ML estimates for real and hypothetical materials (not first-principles results):

Sr(111)/A-type sesquioxide-structured La$_2$O$_3$(0001) stack / ML-r2SCAN+rVV10 (remark: this method failed a lab check) / W$_{sep}$ 0.64 J m⁻²
Ir$_3$Zn$_2$ [P$\bar{3}$m1, #164] / ML-r2SCAN, quasi-harmonic to first order / direction-averaged linear expansion coefficient α$_L$(300 K) computed with the r2SCAN functional 9.1 ppm/°C
Ni5B6 [Cmmm] / ML-r2SCAN, quasi-harmonic to first order / direction-averaged linear expansion coefficient α$_L$(300 K) computed with the r2SCAN functional 8.8 ppm/°C
a-Zr$_{0.4}$Si$_{0.37}$Nb$_{0.23}$O$_{2.115}$ / ML-r2SCAN+rVV10 (remark: a learned potential made the glass) / Young's modulus of elasticity 85 GPa
AlIrSc$_2$ [F$\bar{4}$3m, #216], interstitial Ir / ML-DD-RSH-CAM (remark: further charges may be stable) / (0/1-) defect level above the top of the valence band 0.42 eV
TlSe(100)/As$_2$S$_3$(010) interface / ML-r2SCAN+rVV10 (remark: this method failed a lab check) / W$_{sep}$ 0.26 J m⁻²
crystalline Al3Tc on amorphous Al2O3 / ML-DFT-r2SCAN (remark: a learned potential made the glass; this method failed a lab check) / eWF 3.78 eV
BaPdPt$_2$ [P6$_3$/mmc, #194] / ML-DFT-r2SCAN / G-modulus 42.8 GPa